These calculated values have been blurred a little, so none is exact

## wurtzite gallium mononitride (space group P6_3mc, #186), nearest-neighbor Mg_Ga–Be_i pair
approximate HSE results
binding energy (positive if they attract) (Mg_Ga(-1) + Be_i(+2) → Mg_Ga–Be_i(+1)): 1.28 eV

## diamond cubic elemental silicon (space group Fd-3m, #227), nearest-neighbor B_Si–C_Si pair
approximate HSE results
binding energy (positive if they attract) (B_Si(-1) + C_Si(0) → B_Si–C_Si(-1)): -1.03 eV

## beta-gallium sesquioxide (space group C2/m, #12), nearest-neighbor Fe_Ga–Ge_Ga pair
approximate HSE results
binding energy (positive if they attract) (between neutral defects): 0.71 eV

## alpha-aluminum(III) oxide (space group R-3c, #167), nearest-neighbor C_O–N_O pair
approximate HSE results
binding energy (positive if they attract) (between neutral defects): 1.93 eV